| formula | symmetry | theory | absorption of a small sphere in water (700 to 1350 nm) [μm²/μm³] |
|---|---|---|---|
| La2MgRh3Pd4 | P-4m2 | ML-r2SCAN | 4.9 |
| ScC6 | P6_3/mmc | ML-r2SCAN | 5.6 |
| RhPt4 | I4/m | ML-r2SCAN | 2.0 |
| Nb6C5Se | C2/m | ML-r2SCAN | 4.2 |
| Sc4SiN2Ge | P-6m2 | ML-r2SCAN | 5.4 |
| Ca3Ni6In5 | I4/mmm | ML-r2SCAN | 5.9 |
| La3CuZn2 | Cmmm | ML-r2SCAN | 5.6 |
| Mn3Ga3SbPd5 | I4/mmm | ML-r2SCAN | 6.0 |
| Ba2CuAg | R3m | ML-r2SCAN+rVV10 | 7.1 |
| ZnGa2Ag9Sn3 | Pmn2_1 | ML-r2SCAN | 2.4 |
| IrH | Fm-3m | ML-r2SCAN | 2.4 |
| V3SnN | Pm-3m | ML-r2SCAN | 4.5 |